Estimated by a model fitted to DFT

Within surrogate r2SCAN+rVV10, cubic CoSi(100)/bcc Mo(110) is found to have a work of separation of 4.52 J/m^2.
Within surrogate r2SCAN+rVV10, CsCl-type ThTe(110)/tetragonal Pd4Se(001) is found to have a work of separation of 3.58 J/m^2.
orthorhombic Mo2C(101)/rhombohedral TlBiS2(0001) was studied in surrogate r2SCAN+rVV10 (remark: this method failed a lab check: work of separation), where its work of separation equals 1.27 J/m^2.
Within surrogate r2SCAN+rVV10, cubic Ni3Ge(110)/hexagonal InN(11-20) (remark: this method failed a lab check: work of separation) is found to have a work of separation of 2.85 J/m^2.
Within surrogate r2SCAN+rVV10, P4/nmm HfSiS(001) on Fm-3m Ag(110) is found to have a work of separation of 0.88 J/m^2.
cubic YPt3(111)/cubic V3Si(111) was studied in surrogate r2SCAN+rVV10, where its work of separation equals 4.06 J/m^2.
orthorhombic Zr3AlN(001)/cubic VN(100) was studied in surrogate r2SCAN+rVV10, where its work of separation equals 2.71 J/m^2.
Within surrogate r2SCAN+rVV10, a film of TiAl(101) on polar orthorhombic hafnia-type HfO2(100) (remark: this method failed a lab check: a work of adhesion's change between two substrates) is found to have a work of separation of 1.86 J/m^2.